To the reader: each result here is what a machine-learned model estimates the named functional would give, not a calculation or measurement. Some random noise has been added.

At the ML-estimated r²SCAN level, the interfacial work of separation for an interface holding 8.1e14 atoms/cm² of Cl between Sn (100) and WB (110) (α-MoB type) (remark: not checked against measurements) is 0.20 J m-2.
Next is an overlayer of Ca (001) on Ga2O3 (100) (β-gallia structure) with 9.1e14 atoms/cm² of O at the buried interface (remark: this method failed a lab check: a work of adhesion's change between two substrates), where ML-estimated r2SCAN+rVV10 puts the relaxed work of adhesion at 1.1 J m-2.
The ML-estimated r²SCAN number for the work of separation (relaxed separated slabs minus the joined interface, per unit area, with the impurity on its preferred side) of the TiN (001)/C-terminated W2C (110) (ζ-Fe2N type) interface after the addition of H at 13.8 atoms per nm² (remark: not checked against measurements) is 0.44 J m-2.
Turning to Bi2O3 (010) (bismite type) coated with Ir (001), with an amount of Cl equivalent to 0.56 ML at the boundary (remark: not checked against measurements), the ML-estimated r²SCAN work of separation after relaxation amounts to 0.1 J m-2.
Within ML-estimated r²SCAN, the work of separation for the Tl (0001)/ZrO2 (-111) (baddeleyite structure) junction incorporating Cl at 1.17 monolayer coverage (remark: not checked against measurements) comes to about 0.35 J m-2.
Turning to an interface holding 0.44 ML of Zr between Sn (100) and NbO (110) (niobium monoxide type) (remark: this method has passed no lab check, and failed one on pairs that react), the ML-estimated r2SCAN+rVV10 relaxed film-substrate work of separation amounts to about 3.1 J m-2.
Checked the ML-estimated r2SCAN+rVV10 interfacial work of separation for the Li (110)/Nb-terminated NbB2 (0001) (aluminium diboride type) interface with C at an areal density of 14.4 nm^-2 (remark: this method has passed no lab check, and failed one on pairs that react) and got 3.1 J m-2.
The table lists the ML-estimated r²SCAN relaxed work of separation (impurity left on the energetically preferred surface) for the interface between Sn (100) and TiSi2 (001) (C54 structure) containing 6.0 atoms/nm² of H (remark: not checked against measurements) as about 0.72 J m-2.
